1. hexagonal AlN (P6_3mc), Si atom occupying an Al lattice site: ML-PBE0 (remark: further charges may be stable) (+/0) thermodynamic transition level above the valence band edge 5.8 eV
2. Ag2Mo2O7 (P-1), F on O's site: ML-HSE06 (remark: further charges may be stable) (+/0) thermodynamic transition level above the valence band edge 2.2 eV
3. tetragonal AcInSeS (I-4m2), Sb atom occupying a S lattice site: ML-HSE06 (remark: further charges may be stable) (+/0) thermodynamic transition level above the valence band edge 0.0 eV
4. tetragonal Nb4Rh5As5 (I-4), Ag atom occupying an As lattice site: ML-r2SCAN with HSE06 band edges (remark: further charges may be stable) (+/0) thermodynamic transition level above the valence band edge 0.4 eV
5. Y3AlThGe3O14 (R-3m), F on O's site: ML-HSE06 (remark: further charges may be stable) (+/0) thermodynamic transition level above the valence band edge 5.2 eV
6. ZnSiO3 (P63/mmc), Cl on O's site: ML-HSE06 (remark: further charges may be stable) (+/0) thermodynamic transition level above the valence band edge 4.8 eV
7. orthorhombic K2AuP (Cmcm), Sr atom occupying an Au lattice site: ML-r2SCAN+rVV10 with HSE06 band edges (remark: further charges may be stable) (+/0) thermodynamic transition level above the valence band edge 1.4 eV
8. trigonal SrMg2Bi2 (P-3m1), vacancy on the Bi sublattice: ML-r2SCAN with HSE06 band edges (remark: further charges may be stable) (+/0) thermodynamic transition level above the valence band edge 1.0 eV
9. BaSr3O4 (Cmmm), I on O's site: ML-r2SCAN with HSE06 band edges (remark: further charges may be stable) (+/0) thermodynamic transition level above the valence band edge 4.1 eV
10. orthorhombic Cd2ZnO3 (Imm2), In atom occupying a Cd lattice site: ML-DD-RSH-CAM (remark: further charges may be stable) (+/0) thermodynamic transition level above the valence band edge 1.9 eV
11. tetragonal CaMoO4 (I4_1/a), Mn atom occupying a Mo lattice site: ML-HSE06 (remark: further charges may be stable) (+/0) thermodynamic transition level above the valence band edge 1.2 eV
12. cubic Ca3GeO (Pm-3m), Sr atom occupying a Ca lattice site: ML-r2SCAN with HSE06 band edges (remark: further charges may be stable) (+/0) thermodynamic transition level above the valence band edge 0.0 eV
13. YCuOSe (P4/nmm), V on Cu's site: ML-HSE06 (remark: further charges may be stable) (+/0) thermodynamic transition level above the valence band edge 1.5 eV
14. MgGa2O4 (R3m), interstitial O: ML-r2SCAN with HSE06 band edges (remark: further charges may be stable) (+/0) thermodynamic transition level above the valence band edge 1.4 eV
15. monoclinic Tb3CuGe4Se7S3 (C2/m), Pd atom occupying a Cu lattice site: ML-r2SCAN with HSE06 band edges (remark: further charges may be stable; 4f levels left out) (+/0) thermodynamic transition level above the valence band edge 0.5 eV
16. orthorhombic Be2GaPN4 (Pnma), C atom occupying a N lattice site: ML-HSE06 (remark: further charges may be stable) (+/0) thermodynamic transition level above the valence band edge 0.4 eV